Predictions of a model fitted to DFT for possibly hypothetical materials (not calculations):

Calculations on TiRe on β-Ga2O3(100) with ML-r2SCAN with HSE06 band edges (remark: this method failed a lab check) yield a Schottky barrier Φn of 0.1 eV.
Calculations on RhIn on top of F-terminated diamond(001) with ML-r2SCAN with HSE06 band edges (remark: this method failed a lab check) yield a Schottky barrier Φn of 1.3 eV.
Calculations on CoAl on top of ZnO(0001) with ML-r2SCAN with HSE06 band edges (remark: this method failed a lab check) yield a Schottky barrier Φn of -0.8 eV.
Calculations on Ti3Rh5 on top of InAlP2(001) with ML-r2SCAN with HSE06 band edges (remark: this method failed a lab check) yield a Schottky barrier Φn of 1.1 eV.